Learned estimates of DFT results for real and hypothetical materials (not simulated directly).

formula	symmetry	functional	dip reflectance [%]
Nb₃NiPt₃Rh₄Cl	P6̄m2, no. 187	ML-r2SCAN	54
La3Ir2Ru2P4	P-3m1	ML-r2SCAN	38
PdCu₂Zn	I4̄m2, no. 119	ML-r2SCAN	51
Ac₂CoN₂	I4/mmm, no. 139	ML-r2SCAN	24
Y₂₀SiSn₃Se₁₆	P6̄m2, no. 187	ML-r2SCAN	23
Hf4Nb8Zn3Sn3	R-3m	ML-r2SCAN	51
Cu₂NbSe₄	I4̄2m, no. 121	ML-r2SCAN+rVV10	25
La₂ZnIn	P4/mmm, no. 123	ML-r2SCAN	57